| Crystal | Theory | Remark | Result |
|---|---|---|---|
| InP/In₀.₆₂₅Al₀.₃₇₅As₀.₅Sb₀.₅ heterojunction, (110) orientation, at the in-plane lattice constant of GaSb | ML-HSE06 + spin-orbit coupling | this method failed a lab check | valence band lineup (InP measured from In₀.₆₂₅Al₀.₃₇₅As₀.₅Sb₀.₅) -0.50 eV |
| GaAs0.4375Sb0.5625/Al0.6875Ga0.3125As0.5625P0.4375 on InP(001) | ML-HSE06 + spin-orbit coupling | this method failed a lab check | valence band lineup (GaAs₀.₄₃₇₅Sb₀.₅₆₂₅ measured from Al₀.₆₈₇₅Ga₀.₃₁₂₅As₀.₅₆₂₅P₀.₄₃₇₅) 0.77 eV |
| In0.8125Al0.1875As/In0.25Al0.75As0.25Sb0.75 on In0.25Al0.75Sb(001) | ML-HSE06 + spin-orbit coupling | this method failed a lab check | valence band lineup (In₀.₈₁₂₅Al₀.₁₈₇₅As measured from In₀.₂₅Al₀.₇₅As₀.₂₅Sb₀.₇₅) -0.14 eV |
| In0.3125Ga0.6875N/Ga0.0625Al0.9375N on GaN(0001) | ML-HSE06 + spin-orbit coupling | this method failed a lab check | valence band lineup (In₀.₃₁₂₅Ga₀.₆₈₇₅N measured from Ga₀.₀₆₂₅Al₀.₉₃₇₅N) 0.90 eV |
| AlSb/In0.6875Al0.125Ga0.1875As0.6875Sb0.3125 on GaSb(001) | ML-HSE06 + spin-orbit coupling | this method failed a lab check | valence band lineup (AlSb measured from In₀.₆₈₇₅Al₀.₁₂₅Ga₀.₁₈₇₅As₀.₆₈₇₅Sb₀.₃₁₂₅) -0.03 eV |
| Ga₀.₃₇₅In₀.₆₂₅As/AlAs heterojunction, (001) orientation, at the in-plane lattice constant of GaAs₀.₃₇₅Sb₀.₆₂₅ | ML-HSE06 + spin-orbit coupling | this method failed a lab check | valence band lineup (In₀.₆₂₅Ga₀.₃₇₅As measured from AlAs) 0.35 eV |
| Al₀.₈₁₂₅In₀.₁₈₇₅As/AlP₀.₁₂₅As₀.₈₇₅ heterojunction, (001) orientation, at the in-plane lattice constant of InP | ML-HSE06 + spin-orbit coupling | this method failed a lab check | valence band lineup (In₀.₁₈₇₅Al₀.₈₁₂₅As measured from AlAs₀.₈₇₅P₀.₁₂₅) 0.07 eV |
| AlSb₀.₃₇₅As₀.₆₂₅/AlP₀.₆₈₇₅As₀.₃₁₂₅ heterojunction, (001) orientation, at the in-plane lattice constant of GaAs | ML-HSE06 + spin-orbit coupling | this method failed a lab check | valence band lineup (AlAs₀.₆₂₅Sb₀.₃₇₅ measured from AlAs₀.₃₁₂₅P₀.₆₈₇₅) 0.95 eV |
| GaAs/Al₀.₆₂₅Ga₀.₃₇₅As₀.₄₃₇₅Sb₀.₅₆₂₅ heterojunction, (110) orientation, at the in-plane lattice constant of GaAs | ML-HSE06 + spin-orbit coupling | this method failed a lab check | valence band lineup (GaAs measured from Al₀.₆₂₅Ga₀.₃₇₅As₀.₄₃₇₅Sb₀.₅₆₂₅) -0.49 eV |
| In₀.₆₈₇₅Ga₀.₃₁₂₅As₀.₁₈₇₅P₀.₈₁₂₅/GaP₀.₁₈₇₅As₀.₈₁₂₅ heterojunction, (001) orientation, at the in-plane lattice constant of GaAs | ML-HSE06 + spin-orbit coupling | this method failed a lab check | valence band lineup (In₀.₆₈₇₅Ga₀.₃₁₂₅As₀.₁₈₇₅P₀.₈₁₂₅ measured from GaAs₀.₈₁₂₅P₀.₁₈₇₅) -0.18 eV |
| In₀.₀₆₂₅Al₀.₅₆₂₅Ga₀.₃₇₅N/Al₀.₈₇₅In₀.₁₂₅N heterojunction, (101̄0) orientation, at the in-plane lattice constant of GaN | ML-HSE06 + spin-orbit coupling | this method failed a lab check | valence band lineup (In₀.₀₆₂₅Al₀.₅₆₂₅Ga₀.₃₇₅N measured from In₀.₁₂₅Al₀.₈₇₅N) 0.12 eV |
| In₀.₅₆₂₅Ga₀.₄₃₇₅As₀.₇₅Sb₀.₂₅/GaSb₀.₁₂₅As₀.₈₇₅ heterojunction, (110) orientation, at the in-plane lattice constant of AlAs | ML-HSE06 + spin-orbit coupling | this method failed a lab check | valence band lineup (In₀.₅₆₂₅Ga₀.₄₃₇₅As₀.₇₅Sb₀.₂₅ measured from GaAs₀.₈₇₅Sb₀.₁₂₅) 0.42 eV |
| GaSb₀.₂₅As₀.₇₅/AlP₀.₈₇₅As₀.₁₂₅ heterojunction, (001) orientation, at the in-plane lattice constant of Ge | ML-HSE06 + spin-orbit coupling | this method failed a lab check | valence band lineup (GaAs₀.₇₅Sb₀.₂₅ measured from AlAs₀.₁₂₅P₀.₈₇₅) 1.20 eV |
| Ge₀.₇₁₈₇₅Si₀.₂₈₁₂₅/GaAs heterojunction, (001) orientation, at the in-plane lattice constant of Ge | ML-HSE06 + spin-orbit coupling | this method failed a lab check | valence band lineup (Si₀.₂₈₁₂₅Ge₀.₇₁₈₇₅ measured from GaAs) 0.35 eV |
| Ga₀.₆₂₅In₀.₃₇₅As/Ga₀.₈₇₅Al₀.₁₂₅As heterojunction, (001) orientation, at the in-plane lattice constant of InP | ML-HSE06 + spin-orbit coupling | this method failed a lab check | valence band lineup (In₀.₃₇₅Ga₀.₆₂₅As measured from Al₀.₁₂₅Ga₀.₈₇₅As) -0.05 eV |
| AlP/Al₀.₆₈₇₅In₀.₃₁₂₅As heterojunction, (001) orientation, at the in-plane lattice constant of InP | ML-HSE06 + spin-orbit coupling | this method failed a lab check | valence band lineup (AlP measured from In₀.₃₁₂₅Al₀.₆₈₇₅As) -0.31 eV |